Estimated by a model fitted to DFT

{"formula": "P4/mmm MnIr(112) on Fd-3m Ca2Nb2O7(110)", "xc": "ML-r2SCAN+rVV10", "remark": "this method failed a lab check: work of separation", "separation work [J/m2]": 1.4}
{"formula": "face-centered cubic Al(111) deposited on hexagonal LaCu2(0001)", "xc": "ML-r2SCAN+rVV10", "separation work [J/m2]": 2.6}
{"formula": "Pm-3m TbMg(100) on F-43m AlP(110)", "xc": "ML-r2SCAN+rVV10", "remark": "this method failed a lab check: work of separation", "separation work [J/m2]": 2.3}
{"formula": "tetragonal FePd(101) deposited on WC-type ZrTe(10-10)", "xc": "ML-r2SCAN+rVV10", "separation work [J/m2]": 1.4}